* CuNb2S6 in C2/m, no. 12: ML-r2SCAN+rVV10 states at Fermi level 0.356 per eV per atom